| Formula | Space group | Theory | Interband ε2 (2 eV) |
|---|---|---|---|
| CuCa$_{2}$AsP | No. 36 | ML-r2SCAN+rVV10 | 2.2 |
| Hf$_{5}$PtPd$_{4}$ intermetallic | No. 123 | ML-DFT (r2SCAN) | 8 |
| PtAl$_{2}$ (platinum dialuminide) | No. 62 | ML-DFT (r2SCAN) | 16 |
| YRhAl$_{5}$ intermetallic | No. 123 | ML-DFT (r2SCAN) | 20 |
| Ca$_{4}$Al$_{3}$Sn intermetallic | No. 166 | ML-DFT (r2SCAN) | 16 |
| MgRh4Zn2Ga | P4/mmm | ML-DFT (r2SCAN) | 14 |
| Ca$_{2}$O$_{4}$In$_{3}$Ge | No. 115 | ML-DFT (r2SCAN) | 5.8 |
| Cu12InAl3 | P4/mmm | ML-DFT (r2SCAN) | 3.7 |